Approximate values: calculated results with some random noise added.

Q: What is the approximate hybrid DFT (HSE06) binding energy (positive if they attract) (between neutral defects) for a pair made of Cd replacing Ga and Li replacing Ga in GaN (remark: the host may rearrange around Cd_Ga–Li_Ga(0))? A: about 1.2 eV.
Next is a pair made of Al replacing Zn and Cl replacing Te in ZnTe (remark: the host may rearrange around Al_Zn–Cl_Te(0); Al_Zn–Cl_Te can rearrange into a lower defect), where approximate hybrid DFT (HSE06) puts the binding energy (positive if they attract) (between neutral defects) at 1.92 eV.
Using approximate hybrid DFT (HSE06), we find that the binding energy (positive if they attract) (between neutral defects) for a pair made of Sc replacing Mg and an O vacancy in MgO is 1.0 eV.
The binding energy (positive if they attract) (between neutral defects) for a pair made of N replacing O and Y replacing Ge in hexagonal GeO₂ (remark: N_O–Y_Ge can rearrange into a lower defect; Y_Ge can rearrange into a lower defect), according to approximate hybrid DFT (HSE06), is 1.90 eV.
Modelling a pair made of P replacing C and S replacing C in 4H-SiC with approximate hybrid DFT (HSE06), one finds that the binding energy (positive if they attract) (between neutral defects) is 0.04 eV.
For a pair made of Ge replacing Al and H at an interstitial site in corundum (Al₂O₃), approximate hybrid DFT (HSE06) gives the binding energy (positive if they attract) (between neutral defects) as about 2.3 eV.
For a pair made of F replacing O and Mg replacing Hf in baddeleyite-type HfO₂, we find the approximate hybrid DFT (HSE06) binding energy (positive if they attract) (between neutral defects) to be 4.67 eV.
Within approximate hybrid DFT (HSE06), the binding energy (positive if they attract) (between neutral defects) for a pair made of Cl replacing O and Na replacing Zn in ZnO (remark: a level of Na_Zn may be missing) comes to about 3.50 eV.
